Surrogate-model predictions

formula & functional & remark & result \\
\hline
hexagonal PtSn(10-10)/monoclinic Pt$_{5}$Se$_{4}$(001) & estimated r2SCAN+rVV10 & - & work of separation per unit area 1.23 J m⁻² \\
fcc Ag(110)/cubic PtP$_{2}$(110) & estimated r2SCAN+rVV10 & this method failed a lab check: work of separation & work of separation per unit area 2.17 J m⁻² \\
La(001) coating on BaO-ended cubic perovskite-structured BaSnO$_{3}$(001) & estimated r2SCAN+rVV10 & this method failed a lab check: a work of adhesion's change between two substrates & interface separation energy 1.31 J m⁻² \\
rhombohedral AgScO$_{2}$(01-12)/cubic FeSi(100) & estimated r2SCAN+rVV10 & - & work of separation per unit area 1.94 J m⁻² \\
orthorhombic Pt$_{2}$Ge$_{3}$(100)/orthorhombic Cd$_{2}$GeAs$_{4}$(001) & estimated r2SCAN+rVV10 & this method failed a lab check: work of separation & work of separation per unit area 1.63 J m⁻² \\
bcc Ta(111)/rhombohedral LaCuO$_{3}$(01-12) & estimated r2SCAN+rVV10 & - & work of separation per unit area 7.71 J m⁻² \\
tetragonal TiAl(001)/cubic NiMnSb(111) & estimated r2SCAN+rVV10 & - & work of separation per unit area 3.74 J m⁻² \\
orthorhombic BaGeO$_{3}$(001)/tetragonal AgInSe$_{2}$(110) & estimated r2SCAN+rVV10 & - & work of separation per unit area 0.45 J m⁻² \\
cubic Laves phase PrPt$_{2}$(100)/orthorhombic perovskite NaMgF$_{3}$(010) & estimated r2SCAN+rVV10 & this method failed a lab check: work of separation & work of separation per unit area 0.95 J m⁻² \\
post-perovskite CaPtO$_{3}$(010)/trigonal SrMg$_{2}$N$_{2}$(0001) & estimated r2SCAN+rVV10 & - & work of separation per unit area 1.5 J m⁻² \\
hexagonal Mg(10-10)/tetragonal MgH$_{2}$(101) & estimated r2SCAN+rVV10 & this method failed a lab check: work of separation & work of separation per unit area 0.73 J m⁻² \\
hexagonal Ta$_{2}$AlC(0001)/zircon-type NbBO$_{4}$(110) & estimated r2SCAN+rVV10 & this method failed a lab check: work of separation & work of separation per unit area 3.23 J m⁻² \\